# Neural-network predictions for known or invented materials (not first-principles results)

Calculations on Sr3Hg2As4 (space group C2/m, monoclinic) with ML-r²SCAN+rVV10 (remark: without LO-TO splitting) yield a highest zone-center phonon of 220 cm-1.

Calculations on K2ZnTe3O11 (space group R-3c, rhombohedral) with ML-r²SCAN+U (remark: without LO-TO splitting) yield a highest zone-center phonon of 807 cm-1.

With ML-r2SCAN, we obtain for Ba3SrCrCu3F20 (space group P-1, triclinic) (remark: without LO-TO splitting) a highest zone-center phonon of 607 cm-1.

Calculations on K2TbMoO4(PO4) (space group Ibca, orthorhombic) with ML-r2SCAN (remark: without LO-TO splitting) yield a highest zone-center phonon of 1109 cm-1.

Calculations on ZnVAsO6 (space group P-31c, trigonal) with ML-r2SCAN (remark: without LO-TO splitting) yield a highest zone-center phonon of 767 cm-1.

With ML-r2SCAN, we obtain for Sc3WO6(BO3) (space group P63) (remark: without LO-TO splitting) a highest zone-center phonon of 1291 cm-1.

With ML-r²SCAN+rVV10, we obtain for Mg2CdS3 (space group P4/nmm) (remark: without LO-TO splitting) a highest zone-center phonon of 389 cm-1.

Calculations on BiZnMn3O8 (space group R-3m, rhombohedral) with ML-r²SCAN+U (remark: without LO-TO splitting) yield a highest zone-center phonon of 646 cm-1.

With ML-r²SCAN+rVV10, we obtain for Cd3BeSe4 (space group I-42m) (remark: without LO-TO splitting) a highest zone-center phonon of 453 cm-1.

With ML-r2SCAN, we obtain for NaGaGe2O6 pyroxene (remark: without LO-TO splitting) a highest zone-center phonon of 908 cm-1.

With ML-r2SCAN, we obtain for K3CoSn4 (space group Cm, monoclinic) (remark: without LO-TO splitting) a highest zone-center phonon of 215 cm-1.

Calculations on YFeO3 (space group P63cm) with ML-r2SCAN (remark: without LO-TO splitting) yield a highest zone-center phonon of 696 cm-1.

With ML-r²SCAN+U, we obtain for Mg2FeSbO6 (space group R3) (remark: without LO-TO splitting) a highest zone-center phonon of 708 cm-1.

Calculations on Pd3Se (space group Cmcm, orthorhombic) with ML-r2SCAN (remark: without LO-TO splitting) yield a highest zone-center phonon of 231 cm-1.

Calculations on Sr2PrSbO6 (space group R-3, rhombohedral) with ML-r²SCANh (remark: without LO-TO splitting) yield a highest zone-center phonon of 738 cm-1.

With ML-r²SCAN+rVV10, we obtain for BaIn2Te2Se2 (space group Cccm) (remark: without LO-TO splitting) a highest zone-center phonon of 225 cm-1.

With ML-r2SCAN, we obtain for AgVO(TeO4) (space group P-1, triclinic) (remark: without LO-TO splitting) a highest zone-center phonon of 902 cm-1.

Calculations on PtNi (space group Cmcm) with ML-r2SCAN (remark: without LO-TO splitting) yield a highest zone-center phonon of 232 cm-1.

Calculations on NaSn2(PO4)3 (space group R-3) with ML-r2SCAN (remark: without LO-TO splitting) yield a highest zone-center phonon of 1228 cm-1.

Calculations on CuP2Se (space group P21/c, monoclinic) with ML-r²SCAN+rVV10 (remark: without LO-TO splitting) yield a highest zone-center phonon of 465 cm-1.

Calculations on KSi2BiO6 (space group P212121) with ML-r2SCAN (remark: without LO-TO splitting) yield a highest zone-center phonon of 1095 cm-1.

Calculations on C7H6N2O8 (space group P-1, triclinic) with ML-r2SCAN (remark: without LO-TO splitting) yield a highest zone-center phonon of 3517 cm-1.

With ML-r²SCAN+rVV10, we obtain for Ba2CaAl2As4 (space group C2/m, monoclinic) (remark: without LO-TO splitting) a highest zone-center phonon of 379 cm-1.

Calculations on SrZnAs2O7 (space group P21/c) with ML-r2SCAN (remark: without LO-TO splitting) yield a highest zone-center phonon of 921 cm-1.